Estimated by a model fitted to DFT

CuAu-I ordered InGaAs2 (P-4m2), La substituting for Ga with one F atom in an interstitial position as its nearest neighbour, an ordered alloy / ML-HSE06 / binding energy, neutral complex from neutral partners: 0.44 eV
sinoite (Si2N2O), single Ta atom replacing Si adjacent to the Nb-on-Si substitution / estimated HSE06 / energy released by the reaction Nb_Si(-1) + Ta_Si(0) → Nb_Si–Ta_Si(-1): 0.92 eV
zinc-blende InP, one C atom in place of a host P atom directly beside W substituting for In / ML-predicted HSE06 / fixed-charge binding energy for C_P(-1) + W_In(+3) → C_P–W_In(+2): 1.16 eV
baddeleyite-type HfO2, substitutional P on the O site as a nearest neighbour of a single Sr atom replacing Hf / ML-predicted HSE06 / binding energy for P_O(+3) + Sr_Hf(-2) → P_O–Sr_Hf(+1): 2.24 eV
wurtzite ZnO, Ca substituting for Zn in the first coordination shell of interstitial Li / surrogate HSE06 / binding energy for E_F pinned at mid-gap: 0.06 eV
diamond cubic Si (Fd-3m), Be_Si-P_Si complex / ML-predicted HSE06 / binding energy of the -1 complex: 1.13 eV
wurtzite GaN (P63mc), Ta atom occupying a Ga site beside Hf substituting for Ga / estimated HSE06 / binding energy for all-neutral constituents: 0.39 eV
cubic Sc2O3 (Ia-3), Ni_Sc-Si_O complex / ML-HSE06 / complex binding energy for total charge +1: 3.04 eV